Surrogate-model predictions

Substitutional In on the Hf site with Fe on the Hf sublattice as its nearest neighbour in monoclinic HfO2 was studied in estimated HSE06 (remark: shallow levels aren't counted), where its (+1/0) level measured from the valence band maximum equals 0.55 eV.

Within surrogate r2SCAN, Mo_i in charge state 0 in ZnSe (F-43m) (zinc-blende) is found to have an energy barrier for diffusion (excluding formation) of 1 eV.

Within surrogate HSE06, the nearest-neighbour pair of an extra Li atom between lattice sites and the Mg_Al substitutional defect in rhombohedral perovskite LaAlO3 is found to have a binding energy with pair and constituents neutral of 5.32 eV.

Fe at an interstitial site directly beside an interstitial N atom in MgO (Fm-3m) was studied in ML-predicted HSE06, where its binding energy evaluated at the conduction band's bottom equals 0.57 eV.

The nearest-neighbour pair of Sr on the La sublattice and Li at a site normally held by La in hexagonal La2O3 (P-3m1) was studied in ML-predicted HSE06 (remark: shallow levels aren't counted), where its thermodynamic 0/-1 level above the valence band equals 0.86 eV.

The N_O-Cl_i complex in monoclinic ZrO2 (P21/c) was studied in ML-HSE06, where its association energy for N_O(+3) + Cl_i(+1) → N_O–Cl_i(+4) equals 0.86 eV.

Substitutional Mg on the Si sublattice paired with a F_i interstitial in 4H-SiC was studied in ML-predicted HSE06, where its binding energy for E_F pinned at the valence band's top equals 1.54 eV.

C on O's site next to Se on O's site in α-quartz SiO2 was studied in ML-HSE06, where its binding energy (positive if they attract) (C_O(+1) + Se_O(0) → C_O–Se_O(+1)) equals 2.2 eV.

The Si vacancy and substitutional Sn on the Zr site on neighbouring sites in zircon-type ZrSiO4 was studied in estimated HSE06, where its reaction energy gain for Sn_Zr(0) + v_Si(-4) → Sn_Zr–v_Si(-4) equals 0.31 eV.

Substitutional Y on the Sn sublattice beside substitutional N on the O sublattice in rutile SnO2 was studied in estimated HSE06 (remark: shallow levels aren't counted), where its +4/+3 thermodynamic level (from VBM) equals 0.97 eV.

Within ML-HSE06, W occupying one Al site and a single Ca atom replacing Al on neighbouring sites in sapphire (Al2O3) is found to have an association energy for Ca_Al(-1) + W_Al(0) → Ca_Al–W_Al(-1) of 0.17 eV.

The nearest-neighbour configuration of Li on the In sublattice and substitutional Ca on the Ga site in In0.5Ga0.5As, with In and Ga in alternate (001) planes (the real alloy is mostly random) was studied in ML-predicted HSE06, where its E_B (neutral) equals 0.53 eV.

Within ML-estimated r2SCAN, the Fe_Ti-V_Ti pair carrying total charge -3 in anatase TiO2 is found to have a long-range migration barrier of 2.19 eV.

Within ML-estimated HSE06, an interstitial Be atom next to Ti on the Ge sublattice in hexagonal GeO2 is found to have an energy released by the reaction Ti_Ge(0) + Be_i(+2) → Ti_Ge–Be_i(+2) of 0.23 eV.

Within estimated HSE06, the Y_Cd-V_Te complex in zinc-blende CdTe is found to have a binding energy of the pair in charge state 0 of 0.38 eV.

Ba at a site normally held by Y as a nearest neighbour of one Ge atom in place of a host Y atom in bixbyite Y2O3 was studied in ML-HSE06 (remark: shallow levels aren't counted), where its ε(0/-2) above the valence band maximum equals 3.98 eV.

Within ML-estimated HSE06, the Li_Si-Se_N complex in sinoite (Si2N2O) (remark: shallow levels aren't counted) is found to have an energy of the 0/-1 transition below the conduction band bottom of 4.4 eV.

Within surrogate HSE06, a nearest-neighbor pair of Mg at a Zn site and B in place of one Zn atom in wurtzite ZnO is found to have a pair binding energy at total charge +1 of 0.04 eV.

The C_Si-Mn_i pair in diamond cubic Si (Fd-3m) was studied in ML-estimated HSE06, where its binding energy (positive if they attract) (Fermi level at the conduction band's bottom) equals 0.19 eV.

Within estimated HSE06, a complex of Ge replacing an In atom and a Zn interstitial in InGaZnO4 (P2/m) (an ordered alloy) is found to have an equilibrium binding energy at the valence band's top of -0.65 eV.

Within estimated HSE06, the Li_In-S_O pair in bixbyite In2O3 is found to have a neutral-state association energy of 3.63 eV.

Within surrogate HSE06, In on Ga's site next to interstitial Cr in wurtzite GaN is found to have a binding energy (positive if they attract) (In_Ga(0) + Cr_i(+1) → In_Ga–Cr_i(+1)) of 0.1 eV.

Within ML-HSE06, a complex of S in place of one N atom and an extra, interstitial C atom in beta-Si3N4 (P63/m) is found to have a neutral complex dissociation energy of 2.64 eV.

Within ML-estimated HSE06, the Ag_Ti-Ca_Ti pair in antiferrodistortive SrTiO3 (remark: shallow levels aren't counted) is found to have a location of ε(-3/-5) above the valence band edge of 1.5 eV.

Within surrogate HSE06, Ti replacing a Cu atom beside substitutional N on the O sublattice in cuprite Cu2O (remark: shallow levels aren't counted) is found to have a distance of the +1/0 level below the conduction band of 1.98 eV.

Interstitially diffusing Ar with charge 0 in HfZrO4 (Pc) (ordered ferroelectric) was studied in ML-r2SCAN, where its hopping barrier for long-range diffusion equals 1.5 eV.

Within ML-predicted r2SCAN, Ru migration by the interstitial mechanism in SiGe (F-43m) (ordered zinc-blende, charge +2) is found to have an activation energy for migration of 1.25 eV.

Within ML-estimated HSE06, Se on the N sublattice as a nearest neighbour of the Ti_Al substitutional defect in wurtzite AlN is found to have a charge-neutral pair binding energy of 1.77 eV.

The O_i defect paired with As at a site normally held by Ga at nearest-neighbour distance in β-Ga2O3 was studied in ML-estimated HSE06, where its neutral complex dissociation energy equals 1.72 eV.

Within estimated HSE06, a nearest-neighbor pair of Zn in place of one Mo atom and C in place of one S atom in molybdenite (MoS2) (P63/mmc) is found to have a pair binding energy (C_S(0) + Zn_Mo(-2) → C_S–Zn_Mo(-2)) of 0.48 eV.

Within surrogate HSE06, substitutional Cl on the P site with Ti substituting for In as its nearest neighbour in zinc-blende InP is found to have a defect-pair binding energy for Cl_P(+2) + Ti_In(+1) → Cl_P–Ti_In(+3) of -0.56 eV.

Within estimated r2SCAN, Zr_i, q = +2 in rhombohedral YOF is found to have a migration enthalpy of 1.8 eV.